A fitted model's guesses (not simulated directly).

At the ML-r2SCAN+rVV10 level, rhombohedral Er8 Eu7 Te16 V1 (R-3m) shows a bulk modulus of 52 GPa.
According to ML-r2SCAN+U, CaNi2(PO4)2 (I41cd) has a predicted band-gap energy of 3.9 eV.